Predictions of a model fitted to DFT for real and hypothetical materials

Calculations on zinc-blende ZnTe(110) on rhombohedral Ba3As2O8(01-12) with ML-r2SCAN+rVV10 with HSE06 band edges yield a conduction offset (film less substrate) of -1.18 eV. Calculations on Ibam Ba2ZnSb2(010) on F-43m SiC(111)B with ML-r2SCAN+rVV10 with HSE06 band edges yield a conduction offset (film less substrate) of -0.63 eV. With ML-r2SCAN+rVV10 with HSE06 band edges, we obtain for rhombohedral LaCuO2(01-12) on tetragonal ZrO2(001) a conduction offset (film less substrate) of 0.06 eV. Calculations on R3m MoS2(0001) on Pm-3m BaSnO3(110) with ML-r2SCAN+rVV10 with HSE06 band edges yield a conduction offset (film less substrate) of 0.84 eV. Calculations on Pm-3m BaSnO3(100) on Fmmm K2As3(111) with ML-r2SCAN+rVV10 with HSE06 band edges yield a conduction offset (film less substrate) of -1.09 eV. Calculations on mullite-type Bi2Al4O9(100) on half-Heusler LiAlGe(110) with ML-r2SCAN+rVV10 with HSE06 band edges yield a conduction offset (film less substrate) of 0.46 eV. Calculations on rhombohedral Ga2O3(10-11) on orthorhombic BaAu2P4(001) with ML-r2SCAN+rVV10 with HSE06 band edges yield a conduction offset (film less substrate) of 0.22 eV. With ML-r2SCAN+rVV10 with HSE06 band edges, we obtain for F-43m BeS(100) on P-4m2 AlGaAs2(100) [zincblende (110)] a conduction offset (film less substrate) of 0.57 eV. Calculations on rhombohedral Ga2O3(0001) on cubic BeS(100) with ML-r2SCAN+rVV10 with HSE06 band edges yield a conduction offset (film less substrate) of -1.66 eV. Calculations on cubic CaO(100) on cubic SrF2(111) with ML-r2SCAN+rVV10 with HSE06 band edges yield a conduction offset (film less substrate) of 0.20 eV. Calculations on trigonal Ge2Sb2Te5(0001) on cubic GaAs(111)A, fit 3 with ML-r2SCAN+rVV10 with HSE06 band edges yield a conduction offset (film less substrate) of -1.18 eV. Calculations on I-42d CuBS2(101) on P-3m1 Er2O2Se(0001) with ML-r2SCAN+rVV10 with HSE06 band edges (remark: 4f levels left out) yield a conduction offset (film less substrate) of -0.18 eV. Calculations on cubic NaBr(100) on mullite-type Bi2Al4O9(010) with ML-r2SCAN+rVV10 with HSE06 band edges yield a conduction offset (film less substrate) of 1.56 eV. Calculations on hexagonal Na3Sb(10-11) on tetragonal Ba2ZrO4(001) with ML-r2SCAN+rVV10 with HSE06 band edges yield a conduction offset (film less substrate) of -1.14 eV. With ML-r2SCAN+rVV10 with HSE06 band edges, we obtain for tetragonal Pb2ZrTiO6(110) [perovskite (100)] on orthorhombic CsPbBr3(010) a conduction offset (film less substrate) of 0.45 eV. Calculations on c-BN(110) on monoclinic BiVO4(010) with ML-r2SCAN+rVV10 with HSE06 band edges yield a conduction offset (film less substrate) of 3.42 eV. Calculations on Pnma CaTiO3(100) on P63mc CdBr2(0001) [4H polytype] with ML-r2SCAN+rVV10 with HSE06 band edges yield a conduction offset (film less substrate) of 0.56 eV. With ML-r2SCAN+rVV10 with HSE06 band edges, we obtain for hexagonal BeO(11-20) on cubic SiC2N4(110), fit 2 a conduction offset (film less substrate) of 2.76 eV. With ML-r2SCAN+rVV10 with HSE06 band edges, we obtain for orthorhombic BaCO3(101) on orthorhombic MoO3(100) a conduction offset (film less substrate) of 4.88 eV. Calculations on M'-GdTaO4(010) on CsCl-type TlCl(110) with ML-r2SCAN+rVV10 with HSE06 band edges (remark: 4f levels left out) yield a conduction offset (film less substrate) of 1.34 eV. With ML-r2SCAN+rVV10 with HSE06 band edges, we obtain for P42/mnm MnF2(100) on P-4m2 CdZnTe2(100) [zincblende (110)] a conduction offset (film less substrate) of 1.51 eV. Calculations on wurtz-stannite AgCd2GaS4(100) on orthorhombic FeP2(001) with ML-r2SCAN+rVV10 with HSE06 band edges yield a conduction offset (film less substrate) of -0.05 eV. Calculations on P21/c La2Si2O7(011) on P-3m1 Sm2O2Se(01-11) with ML-r2SCAN+rVV10 with HSE06 band edges (remark: 4f levels left out) yield a conduction offset (film less substrate) of 1.88 eV. Calculations on cubic BaZrO3(100) on orthorhombic BaAu2P4(001) with ML-r2SCAN+rVV10 with HSE06 band edges yield a conduction offset (film less substrate) of 1.31 eV.